Surrogate-model predictions

Formula	Symmetry	Case	Functional	Result
C54 TiSi2	-	Ni on Si moving with a neighbouring V_Si	surrogate r2SCAN	migration barrier 1.12 eV
In2O3	Ia-3	As migration by the interstitial mechanism, bixbyite, charge +1	ML-predicted r2SCAN	hopping barrier for long-range diffusion 1.08 eV
hcp Co	-	Be_Co + V_Co complex	ML-estimated r2SCAN	hopping barrier for long-range diffusion 0.68 eV
zinc-blende GaP	-	-4 state of vacancy-mediated Ba_Ga (V_Ga partner)	ML-estimated r2SCAN	activation energy for migration 2.47 eV
bixbyite Y2O3	-	interstitial N atoms in the -1 charge state	ML-predicted r2SCAN	migration barrier 1.63 eV
BN	-	interstitial Bi atom in charge state +2, hexagonal	surrogate r2SCAN	activation energy for migration 0.5 eV
Mo	Im-3m	indium hopping via vacancies, bcc, on Mo's site, paired with a vacancy of Mo	ML-estimated r2SCAN	hopping barrier for long-range diffusion 1.7 eV
InGaAs2	-	B in interstitial configuration carrying total charge +3, ordered zinc-blende	estimated HSE06	migration energy 1.28 eV
Ge	Fd-3m	O substituting Ge and migrating via a Ge vacancy [-2], diamond-cubic	surrogate r2SCAN	rate-limiting migration barrier 1.24 eV
Si2N2O	-	diffusing Pt interstitials in the +1 charge state, orthorhombic	ML-estimated HSE06	migration barrier 0.63 eV
ZrO2	-	As interstitial with charge +1, monoclinic	ML-estimated r2SCAN	diffusion barrier 2.55 eV
zinc-blende BAs	F-43m	diffusion of interstitial vanadium, triply positive	ML-predicted DFT-r2SCAN	migration barrier 2.33 eV
SiGe	-	interstitially diffusing Mg [0], ordered zinc-blende	ML-estimated r2SCAN	activation energy for migration 1.38 eV
AlAs	-	Zr interstitial in charge state 0, zinc-blende	ML-estimated HSE06	migration barrier 1.84 eV
SiC	F-43m	Mn substituting C and migrating via a C vacancy carrying total charge +2, 3C	estimated r2SCAN	energy barrier for diffusion (excluding formation) 5.89 eV
HfO2	-	Te_O with a neighbouring V_O with charge 0, monoclinic	estimated r2SCAN	long-range migration barrier 3.44 eV